Calculated results with some random noise added

{"formula": "HfO2", "sg": "Pca21", "case": "Sr on Hf's site next to Sr on Hf's site", "xc": "approximate hybrid DFT (HSE06)", "remark": "the host may rearrange around Sr_Hf–Sr_Hf(+2); the host may rearrange around Sr_Hf(+1)", "Eb (Sr_Hf⁺ + Sr_Hf⁺ ⇌ (Sr_Hf–Sr_Hf)²⁺, > 0 is attractive) [eV]": -0.33}